Approximate values from a learned model for materials that may not exist.

[ML-r²SCAN] tetragonal MgTa4Po8 in I4/mmm: lowest plasma frequency = 1.4 eV
[ML-r²SCAN] Sc2Pd9Zn in P4/mmm: Poisson ratio = 0.36